Estimates for ideal, clean interfaces

ML-predicted r2SCAN+rVV10 predicts that a cubic TmAu(110)/tetragonal Ba₂SnO₄(001) junction (remark: this method failed a lab check: work of separation) has an ideal work of separation of 1 J/m2.
ML-predicted r2SCAN+rVV10 gives a D03 Fe₃Al(100)/cubic LaMg(100) junction an ideal work of separation of 2.5 J/m2.